Estimates for ideal, clean interfaces

Mg(0001) on B-ended ReB2(0001) (rhenium diboride structure); estimated r²SCAN+rVV10 (remark: this method has passed no lab check, and failed one on pairs that react); ideal work of separation 2 J m-2
BaMoO3(111) (Pm-3m)/ZnSnF6(01-12) (R-3); estimated r²SCAN+rVV10 (remark: this method failed a lab check: work of separation); ideal work of separation 3.3 J m-2
Cu(111) (Fm-3m)/ZnS(0001)A (P63mc) [4H polytype]; estimated r²SCAN+rVV10 (remark: this method failed a lab check: work of separation); ideal work of separation 1.3 J m-2
Ir3Ge7(110) (Im-3m)/NaH(100) (Fm-3m); estimated r²SCAN+rVV10 (remark: this method failed a lab check: work of separation); ideal work of separation 0.9 J m-2
YGa2(11-20) (P6/mmm)/Au(100) (Fm-3m); estimated r²SCAN+rVV10; ideal work of separation 2.6 J m-2
NiAl(110) (Pm-3m)/NiS(11-20) (R3m); estimated r²SCAN+rVV10; ideal work of separation 1.9 J m-2
P63/mmc Hf(0001) on Fm-3m Ac(100); estimated r²SCAN+rVV10; ideal work of separation 2.3 J m-2
MgAg(100) (Pm-3m)/MgPd(110) (Pm-3m); estimated r²SCAN+rVV10; ideal work of separation 2 J m-2
Ti3InN(111) (Pm-3m)/Pt(110) (Fm-3m); estimated r²SCAN+rVV10; ideal work of separation 5.4 J m-2
TiSi2(010) (Cmcm)/MgAl2O4(100) (Fd-3m); estimated r²SCAN+rVV10 (remark: this method failed a lab check: work of separation); ideal work of separation 2.2 J m-2
Fm-3m HfO2(110) on Fm-3m PbF2(110); estimated r²SCAN+rVV10; ideal work of separation 1.2 J m-2
Hf2Si(101) (I4/mcm)/WSi2(101) (I4/mmm); estimated r²SCAN+rVV10; ideal work of separation 3.9 J m-2
HfB12(110) (Fm-3m)/TiS2(0001) (P-3m1); estimated r²SCAN+rVV10 (remark: this method failed a lab check: work of separation); ideal work of separation 1.8 J m-2
SrSnO3(010) (Pnma)/TaON(100) (P21/c); estimated r²SCAN+rVV10; ideal work of separation 1.2 J m-2
La2O2Se(01-11) (P-3m1)/MgI2(01-11) (P-3m1); estimated r²SCAN+rVV10; ideal work of separation 0.9 J m-2
Nb3Au(100) (Pm-3n)/Ga(001) (Cmce); estimated r²SCAN+rVV10; ideal work of separation 3.5 J m-2